Read every value below as a machine-learned estimate of what the stated method would give, not as a calculation or measurement. Some random noise has been added.

ML-predicted HSE06 predicts the pair binding energy (neutral charge states, negative if unbound) for the 1NN complex of one Ta atom in place of a host Hf atom with P at a site normally held by Hf in HfZrO4 to be 0.5 eV.
Within ML-predicted HSE06, the pair binding strength (energy by which the neutral pair lies below its separate neutral constituents) for the F_P substitutional defect with La occupying one Ga site as its nearest neighbour in zinc-blende GaP comes to 2.1 eV.
ML-predicted HSE06 | P at a site normally held by N as a nearest neighbour of an extra Cr atom between lattice sites in bulk hexagonal BN | defect binding energy (pair and separate parts all uncharged, positive means bound) | 0.53 eV
With the ML-predicted HSE06 functional, the binding energy (separated minus paired, all defects neutral) for interstitial W with N at an interstitial site as its nearest neighbour in 4H-SiC works out to about 3.2 eV.
For a single Mg atom replacing Te and a vacancy on the Mo sublattice on neighbouring sites in monolayer MoTe2, the pair binding energy (energy of the isolated neutral defects minus that of the neutral pair) expected from ML-predicted HSE06 is 2.0 eV.
Going by ML-predicted HSE06, the neutral-pair binding energy (positive when the pair is more stable than its separate neutral parts) for substitutional S on the Se site immediately neighbouring an interstitial Na atom in ZnSe (F-43m) should be 0.6 eV.
Modelling a defect pair in monolayer WSe2 with H at a site normally held by Se next to the Ti-on-W substitution with ML-predicted HSE06, one finds that the pair binding energy (neutral charge states, negative if unbound) is about 1.4 eV.
